| crystal | symmetry | system | functional | remark | result |
|---|---|---|---|---|---|
| HfCuKSe2S | Cmcm, No. 63 | V_K center, growth conditions most conducive to defect formation | ML-r2SCAN+rVV10 with HSE06 band edges | further charges may be stable | E_form (EF at midgap) -0.04 eV |
| CdCu2SiTe2S2 | C2, No. 5 | V_Cu center, growth conditions most conducive to defect formation | ML-r2SCAN with HSE06 band edges | further charges may be stable | E_form (EF at midgap) 0.00 eV |
| BiZn2SbO6 | R3 | F on O's site, in the growth that favours it most | ML-r2SCAN with HSE06 band edges | further charges may be stable | E_form (EF at midgap) 0.27 eV |
| CaNi3Se4 | Cmcm | Se on Ca's site, in the growth that favours it most | ML-r2SCAN+rVV10 with HSE06 band edges | further charges may be stable | E_form (EF at midgap) 1.04 eV |
| alpha-Cu2BaSe2 | - | Fe_Cu center, growth conditions most conducive to defect formation | ML-r2SCAN with HSE06 band edges | further charges may be stable | E_form (EF at midgap) 1.17 eV |
| ordered ZnGa0.75Al1.25O4 | P2, No. 3 | H_i center | an ML model of the study of a defect (r2SCAN, against HSE06's band edges) | further charges may be stable | formation energy of the defect with the Fermi level at mid-gap, under growth conditions that favour it 0.87 eV |
| SnIn2ZnO6 | Ibca, No. 73 | Mn_Zn center | an ML model of the study of a defect (r2SCAN, against HSE06's band edges) | further charges may be stable | formation energy of the defect with the Fermi level at mid-gap, under growth conditions that favour it -1.47 eV |
| ordered Cd0.5Zn0.5GeP2 | I-4, No. 82 | Tb_Cd center, growth conditions most conducive to defect formation | ML-r2SCAN with HSE06 band edges | further charges may be stable | E_form (EF at midgap) 2.11 eV |
| HfO2 | Pca21 | interstitial H, in the growth that favours it most | ML-r2SCAN with HSE06 band edges | further charges may be stable | E_form (EF at midgap) 1.28 eV |
| Be5As2Te4 | I41/amd | Li on Be's site | an ML model of the study of a defect (r2SCAN+rVV10, against HSE06's band edges) | further charges may be stable | formation energy of the defect with the Fermi level at mid-gap, under growth conditions that favour it 0.28 eV |
| YAl3(LuO3)4 | R32 | Al vacancy, in the growth that favours it most | ML-r2SCAN with HSE06 band edges | further charges may be stable | E_form (EF at midgap) 0.79 eV |
| GaAs | P63mc | C on As's site | an ML model of the study of a defect (r2SCAN, against HSE06's band edges) | further charges may be stable | formation energy of the defect with the Fermi level at mid-gap, under growth conditions that favour it 1.36 eV |
| SrO | Fm-3m | F on O's site, in the growth that favours it most | ML-r2SCAN with HSE06 band edges | further charges may be stable | E_form (EF at midgap) -1.25 eV |
| TiGd2O5 | Pnma, No. 62 | V_Gd center, growth conditions most conducive to defect formation | ML-r2SCAN with HSE06 band edges | further charges may be stable | E_form (EF at midgap) 2.60 eV |
| SrZnAsF | P4/nmm | C on As's site, in the growth that favours it most | ML-r2SCAN with HSE06 band edges | further charges may be stable | E_form (EF at midgap) 2.67 eV |
| AgP15 | P-1, No. 2 | Sb_P center | an ML model of the study of a defect (r2SCAN+rVV10, against HSE06's band edges) | further charges may be stable | formation energy of the defect with the Fermi level at mid-gap, under growth conditions that favour it 0.13 eV |
| Mg3ZnS4 | P-43m | Y on Mg's site, in the growth that favours it most | ML-r2SCAN with HSE06 band edges | further charges may be stable | E_form (EF at midgap) 0.52 eV |
| ordered Na1.5Li0.5GeS3 | C2/m, No. 12 | Cr_Ge center | an ML model of the study of a defect (r2SCAN, against HSE06's band edges, with one trapped carrier's self-interaction removed) | further charges may be stable | formation energy of the defect with the Fermi level at mid-gap, under growth conditions that favour it 0.51 eV |
| Zr3Sr2O8 | Ima2, No. 46 | V_O center, growth conditions most conducive to defect formation | ML-r2SCAN with HSE06 band edges | further charges may be stable | E_form (EF at midgap) -1.60 eV |
| Sr2CaO3 | Immm, No. 71 | Mg_i center, growth conditions most conducive to defect formation | ML-r2SCAN with HSE06 band edges | further charges may be stable | E_form (EF at midgap) 1.26 eV |
| RuGe | P213, No. 198 | Sb_Ge center, growth conditions most conducive to defect formation | ML-r2SCAN with HSE06 band edges | further charges may be stable | E_form (EF at midgap) 0.84 eV |
| gallium mononitride | P63mc, No. 186 | Mn_Ga center | an ML model of the study of a defect (r2SCAN, against HSE06's band edges) | further charges may be stable | formation energy of the defect with the Fermi level at mid-gap, under growth conditions that favour it 1.26 eV |
| PtSm2BaO5 | P4/mbm, No. 127 | F_O center, growth conditions most conducive to defect formation | ML-r2SCAN with HSE06 band edges | further charges may be stable | E_form (EF at midgap) 1.20 eV |
| La3AlTe6 | P21212 | Cl on Te's site, in the growth that favours it most | ML-r2SCAN with HSE06 band edges | further charges may be stable | E_form (EF at midgap) 0.25 eV |